formula	symmetry	functional	Drude plasma energy ħΩ_p [eV]
ScCr2B2	I4/mmm	ML-r2SCAN meta-GGA	4.24